The following values are all machine-learning estimates of the named functional's results, rather than calculations or measurements. Some random noise has been added.

Q: What is the ML-HSE06 binding energy (energy released when two neutral defects form a neutral pair) for SiGe with substitutional Sn on the Si site sitting right next to an interstitial Zn atom? A: about 0.7 eV.
In the ML-HSE06 description of interstitial B in the first coordination shell of Zn substituting for Si in Si, the pair binding energy (energy of the isolated neutral defects minus that of the neutral pair) is about 2.83 eV.
Modelling substitutional N on the Ge site in the first coordination shell of the Mn-on-Ge substitution in SiGe (F-43m) with ML-HSE06, one finds that the defect binding energy (pair and separate parts all uncharged, positive means bound) is 1.81 eV.
Note that the ML-HSE06 trap binding energy (last interstitial only, all species neutral, positive if trapped) for silicon containing an interstitial Ni atom attached to the dopant-decorated vacancy AlV is 2.59 eV.
The value we adopt for the ML-HSE06 binding energy (cost of moving the two defects far apart, all species neutral) of the first-neighbour pair formed by Al at a site normally held by Ge and substitutional P on the Ge site in Ge is 1.43 eV.
Based on ML-HSE06, the incremental interstitial binding energy for the defect in Ge made by adding one Na atom in an interstitial position to the vacancy-dopant cluster Se4V (remark: all defects neutral) is estimated at 1.56 eV.
With exchange and correlation described by ML-HSE06, the neutral complex binding energy for the As_Ge substitutional defect as a nearest neighbour of one N atom in an interstitial position in germanium is 1.1 eV.
ML-HSE06 | a complex of an extra Li atom between lattice sites and vanadium on a host lattice site at nearest-neighbour separation in silicon | pair binding energy (neutral charge states, negative if unbound) | 0.51 eV
Using ML-HSE06, we find that the pair binding energy (energy of the isolated neutral defects minus that of the neutral pair) for a defect pair in SiGe (F-43m) with Sr occupying one Si site next to Al at a site normally held by Ge is about 1.4 eV.
Checked the ML-HSE06 defect binding energy (pair and separate parts all uncharged, positive means bound) for an extra W atom between lattice sites with the Ta_i defect as its nearest neighbour in SiGe, ordered as zinc blende (the real alloy is random) and got 0.8 eV.
For a system consisting of the Si vacancy in SiGe (F-43m) after capturing the F interstitial, the ML-HSE06 binding energy (cost of moving the two defects far apart, all species neutral) is 1.94 eV.
